Surrogate-model predictions

- berlinite-type GaPO4 (01−12)/La (111) interface: ML-r2SCAN+rVV10 (remark: this method failed a lab check: a work of adhesion's change between two substrates) ideal work of separation 2.46 J m⁻²
- Pm-3n V3Sn (100) on Pm-3m TbZn (110): ML-r2SCAN+rVV10 ideal work of separation 2.9 J m⁻²